Crystal	Space group	Theory	Result
melt-quenched amorphous Mg21.6Ge11.9Sr10.6O55.9	-	an ML model of a learned potential	mass density 3.71 g/cm³
Sc2CoPd3	Cmmm	ML-DFT-r2SCAN	ΔHf -0.68 eV/atom